Approximate values from a learned model (not first-principles results)

When Ni3NbMg2Sb3 (Cc) is calculated with ML-r²SCAN, the hole eff. mass is 0.81 m₀.

We ran ML-HSE on CoTi3Mg3BAs8O24 (P3) and found that its electronic contribution to the dielectric constant is 3.64.

When InCdCsBr6 (P312) is calculated with ML-r2SCAN+rVV10, the hole eff. mass is 7.7 m₀.

When Hf0.8Al0.2O1.9 on a 4H-SiC substrate is calculated with ML-r2SCAN with hybrid band edges (remark: a learned potential made the glass; this method failed a lab check), the ΔEc (barrier for electrons) is 0.98 eV.

We ran ML-r2SCAN and r2SCAN+rVV10 on In2Cd2Se4S (P-3m1) and found that its εs is 14.4.

We ran ML-r²SCAN on double perovskite CdSr2TeO6 and found that its shear modulus G is 52 GPa.

We ran ML-HSE06 + spin-orbit coupling on Al0.75Ga0.25As0.0625Sb0.9375/ZnTe on GaSb(001) (remark: this method failed a lab check) and found that its conduction band offset ΔEc (positive if lower in Al0.75Ga0.25As0.0625Sb0.9375) is 0.07 eV.

We ran ML-r²SCAN on Os2LaK3O9 (P-3m1) and found that its formation energy from the elements is -1.89 eV per atom.

We ran ML-r²SCAN on ZrPd3 on 6H-SiC(0001) and found that its interface energy is 1.55 J/m².

When amorphous Hf36Al33Zr31 oxide is calculated with ML-r2SCAN+rVV10 (remark: a learned potential made the glass), the elastic modulus (E) is 147 GPa.

We ran ML-r2SCAN+rVV10 on amorphous Sr93Mg7 oxynitride with 26% N (remark: a learned potential made the glass) and found that its energy of formation ΔEf is -2.16 eV per atom.

When InPb2GeTe5 (P3m1) is calculated with ML-r2SCAN+rVV10, the formation energy from the elements is -0.27 eV per atom.

We ran ML-r²SCAN on ZrO2 with a crystalline VTiC2 metal gate, with 2 O/nm² at the interface (remark: a learned potential made the glass; this method failed a lab check) and found that its eWF is 4.08 eV.

When Ir2P on a ZnO(000-1) substrate is calculated with ML-r2SCAN with HSE06 band edges (remark: this method failed a lab check), the n-type Schottky barrier is 0.26 eV.

We ran ML-r2SCAN with HSE06 band edges on Na on Sn's site in LaSn4BiO11 (C2/c) (in the growth that favours it most) (remark: further charges may be stable) and found that its formation energy ΔEf with the Fermi level at the center of the bandgap is 1.87 eV.

When RaTe (Fm-3m) is calculated with ML-HSE, the predicted band gap is 2.50 eV.

When Mg2C (Fm-3m) is calculated with ML-HSE06+D3, the electronic contribution to the dielectric constant is 7.52.

We ran ML-r²SCAN on BaAg4PtPb2 (P-3m1) and found that its shear modulus G is 18.5 GPa.

We ran ML-r2SCAN+rVV10 with HSE06 band edges on a substitutional neodymium impurity at the zinc site in ordered Mg0.5Zn0.5Se (Pmn2_1) (at the chemical potential limit most favorable to the defect) (remark: further charges may be stable) and found that its formation energy ΔEf with the Fermi level at the center of the bandgap is 1.06 eV.

When the Cu(110)/ML GeS contact is calculated with ML-r2SCAN+rVV10, the Wad (unrelaxed) is 1.72 J/m².

We ran ML-r2SCAN+D3 on GeAsSbTeSe glass (atomic ratio Ge:As:Sb:Te:Se = 22:12:28:21:17) (remark: a learned potential made the glass) and found that its predicted gap without tail states is 1.07 eV.

We ran ML-r2SCAN+rVV10 with HSE06 band edges on a substitutional phosphorus impurity at the silicon site in SiSe2 (P2_1/c) (remark: further charges may be stable) and found that its trap level Et − Ev (+/0) is 1.71 eV.

When NbScB2 (Amm2) is calculated with ML-r²SCAN, the ρ(300 K) is 24.1 μΩ·cm.

When interstitial Ca in Ca4SiTe2 (Cc) is calculated with ML-HSE (remark: further charges may be stable), the trap level Et − Ev (+/0) is 1.45 eV.